Crystal; Theory; Remark; Young's modulus [GPa]
amorphous Ti79Sn21 oxide; ML-r²SCAN+rVV10; a learned potential made the glass; 124